Machine-learning estimates, not calculations

Task: estimate the surrogate DFT-HSE06 result for the O_C-Sn_Si complex in 4H-SiC (remark: shallow levels aren't counted).
Answer: donor level (+/0) below Ec 1.18 eV